Surrogate-model predictions

* Y(0001) in contact with calcite-type MgCO3(10−14): ML-estimated r2SCAN+rVV10 (remark: this method failed a lab check: a work of adhesion's change between two substrates) work of interfacial separation per unit area 0.82 J m-2
* cubic TiIr3(111)/hexagonal Ti3Se4(10-10) interface: ML-estimated r2SCAN+rVV10 interface separation energy 2.34 J m-2
* hexagonal Ta2GaC(0001)/cubic Co2MnSi(111) interface: ML-estimated r2SCAN+rVV10 interface separation energy 4.99 J m-2
* hcp Lu(10-10)/β-Ta2N(0001) interface: ML-estimated r2SCAN+rVV10 interface separation energy 4.35 J m-2
* hexagonal NbSe2(0001)/β-YSF(0001) interface: ML-estimated r2SCAN+rVV10 (remark: this method failed a lab check: work of separation) interface separation energy 0.26 J m-2
* CaCu5-type YCo5(0001)/monoclinic TiO(20-1) interface: ML-estimated r2SCAN+rVV10 interface separation energy 3.17 J m-2
* bcc Ta(100)/rhombohedral GeTe(11-20) interface: ML-estimated r2SCAN+rVV10 (remark: this method failed a lab check: work of separation) interface separation energy 3.25 J m-2
* chalcopyrite ZnSnSb2(101)/tetragonal HfO2(101) interface: ML-estimated r2SCAN+rVV10 interface separation energy 0.59 J m-2
* monoclinic PrCuS2(001)/rhombohedral KLaO2(0001) interface: ML-estimated r2SCAN+rVV10 interface separation energy 0.39 J m-2
* Pm-3m TmMg(100) on Fm-3m Cu(111): ML-estimated r2SCAN+rVV10 interface separation energy 2.93 J m-2
* Cu3Au-type PaIr3(110)/orthorhombic InS(010) interface: ML-estimated r2SCAN+rVV10 (remark: this method failed a lab check: work of separation) interface separation energy 2.92 J m-2
* tetragonal Hf3Ge(100)/hexagonal Ru(10-10) interface: ML-estimated r2SCAN+rVV10 interface separation energy 5.01 J m-2
* body-centered tetragonal In(001)/orthorhombic HfSi(210) interface: ML-estimated r2SCAN+rVV10 interface separation energy 1.49 J m-2
* tetragonal V5Si3(110)/cubic Co2MnSi(110) interface: ML-estimated r2SCAN+rVV10 interface separation energy 4.41 J m-2
* orthorhombic P(010)/trigonal Sm2O2S(0001) interface: ML-estimated r2SCAN+rVV10 interface separation energy 0.35 J m-2
* Fm-3m YH2(111) on I4/mcm CuAl2(110): ML-estimated r2SCAN+rVV10 interface separation energy 1.64 J m-2
* Pnma SrRuO3(010) on Pm-3m Ni3Si(100): ML-estimated r2SCAN+rVV10 interface separation energy 3.52 J m-2
* tetragonal Ta4N5(100)/orthorhombic BaZnOS(110) interface: ML-estimated r2SCAN+rVV10 (remark: this method failed a lab check: work of separation) interface separation energy 2.24 J m-2
* Fm-3m Au(111) on Pmn21 TaIrTe4(001): ML-estimated r2SCAN+rVV10 interface separation energy 0.76 J m-2
* orthorhombic SrNbO3(010)/orthorhombic KNbO3(100) interface: ML-estimated r2SCAN+rVV10 (remark: this method failed a lab check: work of separation) interface separation energy 1.3 J m-2
* cubic NiMnSb(111)/CsCl-type TbZn(100) interface: ML-estimated r2SCAN+rVV10 interface separation energy 2.97 J m-2
* tetragonal CuAu(001)/orthorhombic BaCu2Se2(100) interface: ML-estimated r2SCAN+rVV10 (remark: this method failed a lab check: work of separation) interface separation energy 2.29 J m-2
* Fm-3m SrSe(100) on Fm-3m PbSe(110): ML-estimated r2SCAN+rVV10 interface separation energy 0.45 J m-2
* P6/mmm YGa2(0001) on Fd-3m NdPt2(111): ML-estimated r2SCAN+rVV10 interface separation energy 2.94 J m-2
* rhombohedral Sb(0001)/orthorhombic ScGe2(021) interface: ML-estimated r2SCAN+rVV10 interface separation energy 0.75 J m-2
* orthorhombic OsP2(010)/hexagonal SrAs(10-10) interface: ML-estimated r2SCAN+rVV10 interface separation energy 1.47 J m-2
* hexagonal ScB2(0001)/orthorhombic ZrTe5(010) interface: ML-estimated r2SCAN+rVV10 interface separation energy 1.85 J m-2
* Pt(001) in contact with anti-CdI2-type Nb2C(0001): ML-estimated r2SCAN+rVV10 (remark: this method has passed no lab check, and failed one on pairs that react) work of interfacial separation per unit area 6.56 J m-2
* cubic ScS(100)/cubic HoTl(110) interface: ML-estimated r2SCAN+rVV10 interface separation energy 1.32 J m-2
* antifluorite Ir2P(110)/bcc W(100) interface: ML-estimated r2SCAN+rVV10 interface separation energy 5.15 J m-2
* 4H-CdBr2(0001)/cubic Ge(110) interface: ML-estimated r2SCAN+rVV10 interface separation energy 0.21 J m-2
* tetragonal Co2B(110)/tetragonal MnIr(101) interface: ML-estimated r2SCAN+rVV10 interface separation energy 4.31 J m-2